At the ML-r²SCAN level, AgHSc₂Se₄ in #187 shows a highest polar longitudinal frequency of 1095 cm-1.
At the ML-r2SCAN+rVV10 and r2SCAN level, Zn(P3)2 in P21/c shows a highest polar longitudinal frequency of 487 cm-1.
At the ML-r2SCAN and r2SCAN+rVV10 level, Sr4H5LiO2 in C2/c shows a highest polar longitudinal frequency of 1052 cm-1.
According to ML-r2SCAN+U and HSE06, RuCoSrO₅ in #15 has a highest polar longitudinal frequency of 783 cm-1.